Compound, Symmetry, Method, Refractive index at 589 nm for light polarized along c
F6NpTl2, C2/c, ML-r²SCAN shifted to the HSE06 gap, 1.75
CuGeO4Zn, Cmcm, ML-r²SCAN+U shifted to the HSE06 gap, 2.02
K3NaBe2H8, Cccm, ML-r²SCAN shifted to the HSE06 gap, 1.64
Li2AlF5, P2/c, ML-r²SCAN shifted to the HSE06 gap, 1.37
O5TeTi, Pnma, ML-r²SCAN shifted to the HSE06 gap, 2.08
Li2ZrGeO4, P2/m, ML-r²SCAN shifted to the HSE06 gap, 2.24
LaPr3Bi4S8O4, P63/m, ML-r²SCAN shifted to the HSE06 gap + spin-orbit coupling, 3.54
ordered Cs0.5Li0.5SnF3, R3, ML-r²SCAN shifted to the HSE06 gap, 1.68
AuFrH3, I4/mmm, ML-r²SCAN+rVV10 shifted to the HSE06 gap, 2.00
MnSe2Zn, I-42d, ML-r²SCAN shifted to the HSE06 gap, 2.56
MgMoO6Ti, I-42d, ML-r²SCAN shifted to the HSE06 gap, 2.27
Cs9ZnIn8SiP13, I-42m, ML-r²SCAN+rVV10 shifted to the HSE06 gap, 3.10
CaSnAs2, I-42d, ML-r²SCAN shifted to the HSE06 gap, 3.66
Sr2OTe, P4/nmm, ML-r²SCAN+rVV10 shifted to the HSE06 gap, 2.26
CoLu3O6, R-3, ML-r²SCAN shifted to the HSE06 gap, 2.09
K2WF6, I4/m, ML-r²SCAN+U+rVV10 shifted to the HSE06 gap, 1.56
ordered Cs0.25K0.5Na0.25I, Cmcm, ML-r²SCAN+rVV10 shifted to the HSE06 gap, 1.76
Br6Cl2Fe2Pb, P-3, ML-r²SCAN+U+rVV10 shifted to the HSE06 gap, 2.18
H5NO4, P21/c, ML-r²SCAN+rVV10 shifted to the HSE06 gap, 1.54
La3Mg9P8Sb13Zn6, C2, ML-r²SCAN+rVV10 shifted to the HSE06 gap, 4.28
chromium tetrafluoride, P42/mnm, ML-r²SCAN+U+rVV10 shifted to the HSE06 gap, 1.73
BiCu3GaNd2O12Sr3, Amm2, ML-r²SCAN+U shifted to the HSE06 gap, 2.31
B2O6ScY, R-3, ML-r²SCAN shifted to the HSE06 gap, 1.76
CaF8Mn2U, I-4, ML-r²SCAN+U shifted to the HSE06 gap, 1.61